Estimates, from a fitted model

# ML-estimated Poisson's ratio; ML-estimated modulus of compression [gigapascals]
Os0.2Cu0.8: 0.34 182
CaCd2: 0.27 41.1
BaCo2O4: 0.33 98
TiZnSb2S2: 0.25 67
La0.28Ho2.72NbO7: 0.27 138
LiO2Sm: 0.27 106
N9P2: 0.26 13.6
BaGa: 0.26 27.8
C2/m CaMnO4: 0.32 77
Cu8Si: 0.33 141
TaSe: 0.27 84
O4SiW: 0.28 170